* Ba4CaTe5 (barium calcium telluride) (#139), (112) facet, from the bulk band edges: ML-hybrid DFT (HSE06) IP 4.75 eV
* Na2OsO5 (sodium osmium oxide) (#14), (20-1) facet, from the bulk band edges: ML-DFT (r2SCAN) IP 6.44 eV
* La3NdHf4O14 (lanthanum neodymium hafnium oxide) (#166), (0001) facet, from the bulk band edges: ML-hybrid DFT (HSE06) (remark: 4f levels left out) IP 6.62 eV
* CsAuS (cesium gold sulfide) (#51), (011) facet, from the bulk band edges: ML-r2SCAN+rVV10 IP 3.84 eV
* BaSe2O3 (#164), (21-30) facet, from the bulk band edges: ML-hybrid DFT (HSE06) IP 5.95 eV
* Ag2UF6 (silver uranium fluoride) (#147), (11-20) facet, from the bulk band edges: ML-r2SCAN+U IP 6.25 eV
* Co2Mn3O9 (P-1), (01-1) surface, from the bulk band edges: ML-hybrid DFT (HSE06) IP 8.15 eV
* YGe(CO3)2 (#15), (11-1) facet, from the bulk band edges: ML-hybrid DFT (HSE06) IP 7.22 eV
* gold(I) iodide (AuI) (#164), (10-10) facet, from the bulk band edges: ML-hybrid DFT (HSE06) IP 5.80 eV
* Ca2La4Sn3Te12Pb3 (#119), (114) facet, from the bulk band edges: ML-hybrid DFT (HSE06) IP 4.40 eV
* SrHfN2 (strontium hafnium nitride) (#194), (0001) facet, from the bulk band edges: ML-hybrid DFT (HSE06) IP 1.95 eV
* K3La3PuO8 (potassium lanthanum plutonium oxide) (#166), (02-21) facet, from the bulk band edges: ML-hybrid DFT (HSE06) IP 4.04 eV
* AgAlSi2O6 (#15), (110) facet, from the bulk band edges: ML-DFT (r2SCAN) IP 7.19 eV
* Cd2ZrO4 (cadmium zirconium oxide) (#14), (10-1) facet, from the bulk band edges: ML-hybrid DFT (HSE06) IP 6.85 eV
* RbK2EuV2O8 (P-3m1), (01-13) surface, from the bulk band edges: ML-hybrid DFT (HSE06) IP 7.06 eV
* magnesium orthovanadate (Mg3V2O8) (#64), (010) facet, from the bulk band edges: ML-DFT (r2SCAN) IP 8.67 eV
* Mg5Sn5P7N3 (#11), (001) facet, from the bulk band edges: ML-hybrid DFT (HSE06) IP 4.97 eV
* Sr2VMoO6 (strontium vanadium molybdenum oxide) (#42), (110) facet, from the bulk band edges: ML-hybrid DFT (HSE06) IP 4.52 eV
* Tl(NO3)3·3H2O (R-3), (0001) surface, from the bulk band edges: ML-hybrid DFT (HSE06) IP 8.77 eV
* SrLuSe2F (#129), (111) facet, from the bulk band edges: ML-r2SCAN+rVV10 IP 4.95 eV
* Ba2Ru3S8 (barium ruthenium sulfide) (#12), (110) facet, from the bulk band edges: ML-DFT (r2SCAN) IP 4.20 eV
* Sr4CaS5 (strontium calcium sulfide) (#151), (10-12) facet, from the bulk band edges: ML-hybrid DFT (HSE06) IP 5.23 eV
* TlInO2 (thallium indium oxide) (#46), (211) facet, from the bulk band edges: ML-DFT (r2SCAN) IP 5.38 eV
* K2Y4Cu4S9 (potassium yttrium copper sulfide) (#12), (20-1) facet, from the bulk band edges: ML-hybrid DFT (HSE06) IP 4.44 eV